Estimated by a model fitted to DFT

Q: What does estimated r2SCAN+rVV10 give for Im-3 CoSb$_3$(110)/Fm-3m PbSe(110)?
A: The ideal work of separation (W$_{sep}$) is 0.97 J/m2.

Task: estimate the estimated r2SCAN+rVV10 result for Zr(0001) on LaScO3(001) (orthorhombic perovskite structure) (remark: this method failed a lab check: a work of adhesion's change between two substrates).
Answer: separation work 2.14 J/m2

Q: What does estimated r2SCAN+rVV10 give for F-43m Li$_2$AgSb(100)/Fm-3m LaP(100)?
A: The ideal work of separation (W$_{sep}$) is 1.03 J/m2.

Q: What does estimated r2SCAN+rVV10 give for Pm-3m TiRu(100) on Fm-3m Pd(111)?
A: The ideal work of separation (W$_{sep}$) is 5.4 J/m2.

Task: estimate the estimated r2SCAN+rVV10 result for P6/mmm AlB$_2$(0001)/Fm-3m GeTe(110) (remark: this method failed a lab check: work of separation).
Answer: ideal work of separation (W$_{sep}$) 0.83 J/m2

Q: What does estimated r2SCAN+rVV10 give for C2/m TiO(201)/P4/nmm LaCuOSe(100) (remark: this method failed a lab check: work of separation)?
A: The ideal work of separation (W$_{sep}$) is 1.97 J/m2.

Task: estimate the estimated r2SCAN+rVV10 result for Fm-3m Fe$_3$Si(110)/Pnma MoO$_3$(100) (remark: this method failed a lab check: work of separation).
Answer: ideal work of separation (W$_{sep}$) 2.25 J/m2

Q: What does estimated r2SCAN+rVV10 give for P6$_3$/mmc WB$_2$(0001)/F-43m AlSb(111)A (remark: this method failed a lab check: work of separation)?
A: The ideal work of separation (W$_{sep}$) is 2.85 J/m2.

Q: What does estimated r2SCAN+rVV10 give for P2$_1$/m ZrSe$_3$(001)/Pm-3m CsPbF$_3$(100)?
A: The ideal work of separation (W$_{sep}$) is 0.26 J/m2.

Q: What does estimated r2SCAN+rVV10 give for Fm-3m ZrC(100)/Cmcm CaTi$_2$O$_4$(021)?
A: The ideal work of separation (W$_{sep}$) is 2.52 J/m2.

Task: estimate the estimated r2SCAN+rVV10 result for P21212 Pd7Se4(110) on Pnma SrCO3(001) (remark: this method failed a lab check: work of separation).
Answer: ideal work of separation (W$_{sep}$) 0.73 J/m2

Q: What does estimated r2SCAN+rVV10 give for Fm-3m LaN(100)/P-3m1 MgO$_2$H$_2$(0001)?
A: The ideal work of separation (W$_{sep}$) is 0.91 J/m2.

Task: estimate the estimated r2SCAN+rVV10 result for I4/mmm Y2BiO2(001) on Pm-3m HfRu(111).
Answer: ideal work of separation (W$_{sep}$) 3.08 J/m2

Task: estimate the estimated r2SCAN+rVV10 result for P6/mmm LaZn$_5$(0001)/Imm2 SrSi$_6$N$_8$(010) (remark: this method failed a lab check: work of separation).
Answer: ideal work of separation (W$_{sep}$) 1.93 J/m2

Q: What does estimated r2SCAN+rVV10 give for P4/mmm CoPt(100)/Fd-3m YPt$_2$(100)?
A: The ideal work of separation (W$_{sep}$) is 3.79 J/m2.

Task: estimate the estimated r2SCAN+rVV10 result for Fm-3m Pt(100) on P-1 Ca2V2O7(001) (remark: this method failed a lab check: work of separation).
Answer: ideal work of separation (W$_{sep}$) 1.01 J/m2